ML estimates for known or invented materials.

formula; theory; mass density ρ_m [g cm⁻³]
amorphous As21Sb25Ge13Te20S21; an ML model of a learned potential; 4.9
amorphous Si86Al11Sc3 oxynitride with 40% N; an ML model of a learned potential; 2.7
non-crystalline Ga23Ge23Te22S32; an ML model of a learned potential; 4.3
non-crystalline Ga11Si17Te72; an ML model of a learned potential; 4.8